K6H5Cl in No. 12; ML-r2SCAN meta-GGA; conduction-band effective mass 0.80 m₀
Li3Ca2At2I5 in No. 139; ML-r²SCAN+rVV10; conduction-band effective mass 0.58 m₀
BaLi2Si4Sb2S10 in Cm; ML-r2SCAN meta-GGA; conduction-band effective mass 0.81 m₀
ScVSe2O8 in No. 14; ML-r²SCAN+rVV10; conduction-band effective mass 7.9 m₀
rubidium selenide in No. 194; ML-r²SCAN+rVV10; conduction-band effective mass 0.28 m₀
Er(TeO3)F in No. 14; ML-r2SCAN meta-GGA; conduction-band effective mass 1.45 m₀
Y2Si4PbCO15 in No. 2; ML-r2SCAN meta-GGA; conduction-band effective mass 1.07 m₀
RbMgH9C2O10 in No. 2; ML-r2SCAN meta-GGA; conduction-band effective mass 0.59 m₀
Na9SrZn2B15O30 in No. 1; ML-r2SCAN meta-GGA; conduction-band effective mass 0.64 m₀
Zn2PtO4 in No. 65; ML-r2SCAN meta-GGA; conduction-band effective mass 0.48 m₀
Mg4CdHgTe5Se in No. 36; ML-r²SCAN+rVV10; conduction-band effective mass 0.194 m₀
AgNbO2(O2) in No. 7; ML-r²SCAN+U; conduction-band effective mass 1.75 m₀
CuSn2O5 in No. 64; ML-HSE06 with spin-orbit coupling where it matters, over all directions; conduction-band effective mass 0.66 m₀
La4Si2PO8Cl in No. 164; ML-r²SCAN+rVV10; conduction-band effective mass 3.0 m₀
C12H8AgN3O3S in No. 2; ML-r²SCAN+rVV10; conduction-band effective mass 5.9 m₀
SnTeSN2 in No. 9; ML-r²SCAN+rVV10; conduction-band effective mass 0.47 m₀